Estimated by a model fitted to DFT

Formula; Theory; Work of separation [J/m²]
P43212 Cu2S(101) on R-3m Ba3Nb2O8(01-12); ML-r2SCAN+rVV10; 0.52
Fm-3m KF(100) on Cmcm La3TaO7(100); ML-r2SCAN+rVV10; 0.58
Fm-3m Ac(111) covered by P63/mmc ScTe(10-10); ML-r2SCAN+rVV10; 1.04
Fddd Ag2SO4(011) covered by P-4m2 AlGaAs2(100) [zincblende (110)]; ML-r2SCAN+rVV10; 1.63